These calculated values have been blurred a little, so none is exact

polar orthorhombic HfO2, interstitial H and a vacancy left by a missing O atom side by side by approximate HSE06 → energy lowering upon pairing, v_O(-2) + H_i(-1) → v_O–H_i(-3) 0.67 eV